Estimates from a network trained on simulations.

ML-r2SCAN+rVV10 run on hexagonal NbN(10-11) with a SiTe2(0001) overlayer (remark: this method failed a lab check) finished: work of separation = 2.6 J/m²
an ML model of a dielectric-dependent hybrid + SOC run on junction between Sr0.5Pb0.5Hf0.25Ti0.75O3 and NaSbO3, (001) orientation, at the in-plane lattice constant of KTaO3 (remark: this method failed a lab check) finished: hole barrier from the first layer into the second = 1.6 eV
ML-r2SCANh run on TlBiO3 in R-3 finished: static dielectric constant = 27
ML-r2SCAN run on CsRb7Zr4O12 in P-1, at 300 K finished: isotopically pure lattice thermal conductivity = 0.8 W/(m K)
an ML model of the study of adsorption in HSE06+D4 (starting from r2SCAN's structures) run on Zr15MoN16 (10-10) surface in P-3m1 finished: adsorption energy of N by HSE06+D4 = -1.2 eV
ML-HSE06 + SOC run on junction between Ge0.875In0.125 and SiGe (Ge fraction 0.3125), (001) orientation, at the in-plane lattice constant of Si0.25Ge0.75 (remark: this method failed a lab check) finished: electron barrier from the first layer into the second = -0.3 eV
ML-DD-RSH-CAM run on BaP10 in Cmc2_1, silicon substitutional on phosphorus (remark: further charges may be stable) finished: transition level above valence band (0/-1) = 1.0 eV
ML-r2SCAN run on Y4Ge2AsS (01-15) surface in R-3m finished: surface energy = 0.9 J/m²
ML-r2SCAN+rVV10 run on Bi(0001) bonded to MoN-terminated MoN(11−20) (remark: this method failed a lab check) finished: work of separation = 1.3 J/m²
ML-r2SCAN+D4 run on P4Te2Se in R-3m finished: bulk modulus = 34 GPa
ML-r2SCAN+rVV10 run on P-4m2 AlInP2(100) [zincblende (110)] on Pnma YScO3(100) (remark: this method failed a lab check) finished: work of separation = 1.8 J/m²
ML-r2SCAN+rVV10 run on glassy 46In2O3·54MgO (remark: a learned potential made the glass) finished: Young's modulus = 115 GPa
ML-r2SCAN run on ZrMn2VGe2 (001) surface in P4/mmm finished: work function = 3.3 eV
ML-r2SCAN+rVV10 with HSE06 band edges run on Cu(111) bonded to CdF2(111) finished: electron barrier = 0.6 eV
ML-r2SCAN run on Lu3Sc5O12 in Ia-3d, Sc and Lu on each other's sites, charge: 0 finished: energy to exchange two nearby atoms = 0.5 eV
ML-RPBE run on Mg3B2Cu (110) surface in P4/mmm finished: adsorption energy of OH by RPBE = -1.6 eV
ML-r2SCAN run on Ti2Ga2BiIr3O in Pnma finished: bulk modulus = 144 GPa
ML-r2SCAN on a learned potential's paths run on TiNbFe4IrPt in P2_1/m, iron hopping between interstitial positions, path: the easiest finished: migration barrier = 0.5 eV
ML-r2SCAN run on Hf4IrHg (103) surface in P4/mmm finished: surface energy = 1.8 J/m²
ML-r2SCAN+U run on Ba2Sr3O8 (31-1) surface in C2/m, from the bulk band edges finished: ionization potential = 4.1 eV
ML-r2SCAN with HSE06 band edges run on gallium mononitride (GaN) in P6_3mc, carbon substitutional on nitrogen (remark: further charges may be stable) finished: transition level above valence band (+1/0) = 0.3 eV
ML-r2SCAN with HSE06 band edges run on α-BaSn(PO4)2, potassium substitutional on barium (remark: further charges may be stable) finished: transition level above valence band (0/-1) = 1.4 eV
ML-r2SCAN with HSE06 band edges run on BaSi6 contact on 6H-SiC(0001) (remark: this method failed a lab check) finished: electron barrier = 0.6 eV
ML-r2SCAN run on Gd3Sc5O12 in Ia-3d finished: predicted band gap = 4.2 eV